Machine-learning estimates, not calculations

4H-SiC, complex of a Cl_C substitution and ruthenium on the carbon site by surrogate HSE06 (remark: shallow levels aren't counted) → ε(+2/+1) referenced to the valence band edge 2.05 eV
monoclinic ZrO2, C_i^0 by surrogate HSE06 → energy barrier for diffusion (excluding formation) 2 eV